Using Cmmm Tl3Zn7N2? Its ML-estimated longitudinal sound speed is 3.41 km/s.